Surrogate-model predictions

formula  space group  case  theory  remark  result
cubic scandium(III) oxide  -  arsenic at the scandium position next to lanthanum at the scandium position  ML-HSE06  shallow levels aren't counted  ε(0/2-) − E_v 4.46 eV
diamond cubic Si  Fd-3m  Ba on Si's site next to interstitial K  surrogate HSE06  shallow levels aren't counted  ε(0/1-) − E_v 0.78 eV
InGaZnO4  P2/m  Fe on In's site next to Sn on In's site, an ordered alloy  estimated HSE06  shallow levels aren't counted  ε(2+/1+) − E_v 0.03 eV
α-gallium(III) nitride  -  tantalum at the gallium position next to zinc at the gallium position  ML-estimated HSE06  shallow levels aren't counted  ε(1+/0) − E_v 2.96 eV
ZrSiO4  I41/amd  Be on Si's site next to a vacancy of Si  estimated HSE06  shallow levels aren't counted  ε(5-/6-) − E_v 3.59 eV
rhombohedral lanthanum aluminum oxide  R-3c, no. 167  cadmium at the aluminum position next to indium at the lanthanum position  surrogate HSE06  shallow levels aren't counted  ε(1+/0) − E_v 0.52 eV
anatase (titania)  -  yttrium at the titanium position next to zinc at the titanium position  ML-predicted HSE06  shallow levels aren't counted  ε(1+/0) − E_v 0.91 eV
tungstenite (tungsten disulphide)  P6₃/mmc, no. 194  boron at the tungsten position next to nitrogen at the sulfur position  estimated HSE06  shallow levels aren't counted  ε(2-/3-) − E_v 1.18 eV
monoclinic zirconium oxide  P2₁/c, no. 14  lithium at the zirconium position next to silicon at the zirconium position  estimated HSE06  shallow levels aren't counted  ε(1+/0) − E_v 0.8 eV
baddeleyite-type hafnium dioxide  -  interstitial copper next to interstitial potassium  ML-estimated HSE06  shallow levels aren't counted  ε(3+/2+) − E_v 2.14 eV
HfZrO₄ (hafnium zirconate)  Pc, no. 7  titanium at the hafnium position next to interstitial chromium, an ordered alloy  estimated HSE06  shallow levels aren't counted  ε(2-/3-) − E_v 5.37 eV
wurtzite ZnO  P63mc  Li on Zn's site next to interstitial Cr  estimated HSE06  shallow levels aren't counted  ε(1+/0) − E_v 2.17 eV